Machine-learning estimates, not calculations

[ML-estimated HSE06 hybrid DFT] wurtzite ZnO (P63mc), Al on Zn's site next to interstitial Na: Eb (positive if bound) for n-type limit, EF = Ec = -0.55 eV
[ML-predicted HSE06 hybrid DFT] gallium monoarsenide (GaAs), scandium-hydrogen pair (Sc_{Ga}–Hᵢ): Eb (positive if bound) for p-type limit, EF = Ev = 0.25 eV
[surrogate HSE06 hybrid DFT] monoclinic HfO2 (P21/c), Te on O's site next to a vacancy of Hf: Eb (positive if bound) for (Te_{O}-Vac_{Hf})⁴⁺ from Te_{O}⁴⁺ + Vac_{Hf}⁰ = 8.21 eV
[ML-HSE06 hybrid DFT] wurtzite GaN (P63mc), Cl on N's site next to Si on Ga's site: Eb (positive if bound) for (Cl_{N}-Si_{Ga})⁺ from Cl_{N}⁰ + Si_{Ga}⁺ = 0.13 eV
[surrogate HSE06 hybrid DFT] monoclinic gallium sesquioxide, barium-sulfur pair (Ba_{Ga}–S_{O}): Eb (positive if bound) for (Ba_{Ga}-S_{O})⁴⁺ from Ba_{Ga}⁰ + S_{O}⁴⁺ = 2.21 eV
[ML-HSE06 hybrid DFT] elemental silicon (Si), cobalt-fluorine pair (Coᵢ–Fᵢ): Eb (positive if bound) for (Coᵢ-Fᵢ)²⁺ from Coᵢ⁺ + Fᵢ⁺ = -0.14 eV
[ML-predicted HSE06 hybrid DFT] C (Fd-3m), Ag on C's site next to Bi on C's site: Eb (positive if bound) for (Ag_{C}-Bi_{C})⁺ from Ag_{C}⁰ + Bi_{C}⁺ = 3.53 eV
[estimated HSE06 hybrid DFT] m-zirconium(IV) oxide, silver-sodium pair (Ag_{Zr}–Naᵢ): Eb (positive if bound) for neutral pair from neutral constituents = 4.99 eV